Estimates for ideal, clean interfaces

With estimated r2SCAN+rVV10, we obtain for Fd-3m NdMg2(111) on R-3 ZnTiO3(0001) (remark: this method failed a lab check: work of separation) a work of separation of 2.27 J/m². With estimated r2SCAN+rVV10, we obtain for RbYS2(10-14) covered by Cr(100) (remark: this method failed a lab check: work of separation) a work of separation of 0.8 J/m². Calculations on LuMg(111) covered by TiW(111) [bcc (111)] with estimated r2SCAN+rVV10 yield a work of separation of 3.48 J/m². Calculations on NiTe2(0001) covered by LiPd(10-10) with estimated r2SCAN+rVV10 yield a work of separation of 1.84 J/m². Calculations on Pm-3m ThTe(100) on Pnnm In4Se3(010) with estimated r2SCAN+rVV10 (remark: this method failed a lab check: work of separation) yield a work of separation of 1.85 J/m². Calculations on Ta3AlC2(0001) covered by TiAl3(112) with estimated r2SCAN+rVV10 yield a work of separation of 4.23 J/m². Calculations on hexagonal BN(0001) covered by CoSi(100) with estimated r2SCAN+rVV10 (remark: this method failed a lab check: work of separation) yield a work of separation of 0.43 J/m². Calculations on VFeSb(100) covered by TaIr3(100) with estimated r2SCAN+rVV10 (remark: this method failed a lab check: work of separation) yield a work of separation of 4.55 J/m². With estimated r2SCAN+rVV10, we obtain for LaSeF(10-14) covered by Sn(110) (remark: this method failed a lab check: work of separation) a work of separation of 0.74 J/m². With estimated r2SCAN+rVV10, we obtain for Rh2S3(100) covered by Ag(111) (remark: this method failed a lab check: work of separation) a work of separation of 1.46 J/m². With estimated r2SCAN+rVV10, we obtain for MgWO4(010) covered by ZrB2(10-11) (remark: this method failed a lab check: work of separation) a work of separation of 0.99 J/m². With estimated r2SCAN+rVV10, we obtain for Ta(110) covered by RuB2(100) a work of separation of 5.44 J/m². Calculations on TaGe2(0001) covered by Mo5Si3(110) with estimated r2SCAN+rVV10 yield a work of separation of 3.78 J/m². Calculations on Sr2NI(10-14) covered by LaCuOSe(100) with estimated r2SCAN+rVV10 yield a work of separation of 1.02 J/m². With estimated r2SCAN+rVV10, we obtain for Pb(001)/Mo-terminated CuAl2-type Mo2B(001) (remark: this method has passed no lab check, and failed one on pairs that react) a work of separation of 2.15 J/m². Calculations on BaBiO3(001) covered by PtS2(0001) with estimated r2SCAN+rVV10 yield a work of separation of 0.36 J/m². With estimated r2SCAN+rVV10, we obtain for LaPt2(110) covered by YB2(11-20) a work of separation of 3.03 J/m². With estimated r2SCAN+rVV10, we obtain for Rh(001) on N-ended TaN(0001) (tungsten carbide structure) (remark: this method has passed no lab check, and failed one on pairs that react) a work of separation of 3.75 J/m². Calculations on Ho(0001) covered by Hf2Ge(112) with estimated r2SCAN+rVV10 yield a work of separation of 3.07 J/m². With estimated r2SCAN+rVV10, we obtain for LaCuO3(01-12) covered by TiAl3(001) a work of separation of 7.62 J/m². With estimated r2SCAN+rVV10, we obtain for ZrIr3(100) covered by TiAlN2(001) [rock salt (100)] a work of separation of 3.9 J/m². With estimated r2SCAN+rVV10, we obtain for ZrSe2(0001) covered by InGaO3(0001) a work of separation of 0.22 J/m². Calculations on Ni2Si(001) covered by BaAg5(10-10) with estimated r2SCAN+rVV10 yield a work of separation of 2.16 J/m². Calculations on Cu2O(110) covered by Nb5Te4(100) with estimated r2SCAN+rVV10 (remark: this method failed a lab check: work of separation) yield a work of separation of 0.78 J/m².